Predictions of a model fitted to DFT for real and hypothetical materials (not first-principles results)

| formula | space group | method | direct-transition absorption coefficient α(589 nm) [per μm] |
|---|---|---|---|
| KMnYS3 | Cmcm | ML-r²SCAN+rVV10 shifted to the HSE06 gap | 0.0 |
| Cs3NaDy3YMg4Se12 | Pc | ML-r²SCAN+rVV10 shifted to the HSE06 gap | 0.0 |
| Si10H8FS3O2 | P-1 | ML-r²SCAN+rVV10 shifted to the HSE06 gap | 0.0 |
| Al3In4FeAg8Se16 | Cm | ML-r²SCAN+rVV10 shifted to the HSE06 gap | 8.7 |
| OsOCl4 | P2_1/c | ML-r²SCAN+rVV10 shifted to the HSE06 gap | 0.8 |
| Rb2NaAmCl6 | Fm-3m | ML-r²SCAN+rVV10 shifted to the HSE06 gap | 0.0 |
| Li8H2BrClO3 | P312 | ML-r²SCAN+rVV10 shifted to the HSE06 gap | 0.0 |
| Si2As2O7 | C2/m | ML-r²SCAN+U shifted to the HSE06 gap | 0.0 |
| C8H24AlSnSi2 | P-1 | ML-r²SCAN+rVV10 shifted to the HSE06 gap | 0.0 |
| Rb2Ta6CdCuCl18 | P-1 | ML-r²SCAN shifted to the HSE06 gap | 1.7 |
| ZrCsF5 | C2/c | ML-r²SCAN shifted to the HSE06 gap | 0.0 |
| Rb6Sn5Br6F10 | C2/m | ML-r²SCAN+rVV10 shifted to the HSE06 gap | 0.0 |
| Rb2NiSe3 | Pnma | ML-r²SCAN+rVV10 shifted to the HSE06 gap | 18.1 |
| LiK2Zn2F7 | I4/mmm | ML-r²SCAN shifted to the HSE06 gap | 0.0 |
| Na2NiS2 | Cmc2_1 | ML-r²SCAN shifted to the HSE06 gap | 0.0 |
| U7V3Ga7FeO36 | P2_1/c | ML-r²SCAN+U shifted to the HSE06 gap | 1.6 |
| SrBiAlTe4 | P2_1/m | ML-r²SCAN+rVV10 shifted to the HSE06 gap | 13.0 |
| LiPF6 | R-3 | ML-r²SCAN shifted to the HSE06 gap | 0.0 |
| C8H8F2N2OZrTe | P-1 | ML-r²SCAN+rVV10 shifted to the HSE06 gap | 0.7 |
| Hf(CO3)2 | P1 | ML-r²SCAN+rVV10 shifted to the HSE06 gap | 0.0 |
| C16H13F3O4Ge2 | P-1 | ML-r²SCAN+rVV10 shifted to the HSE06 gap | 0.0 |
| MgB2O(OH)6 | P4_2/n | ML-r²SCAN shifted to the HSE06 gap | 0.0 |
| Cs7KS4 | Pnma | ML-r²SCAN+rVV10 shifted to the HSE06 gap | 0.0 |
| C24H36FeN2O8 | P1 | ML-r²SCAN+rVV10 shifted to the HSE06 gap | 0.0 |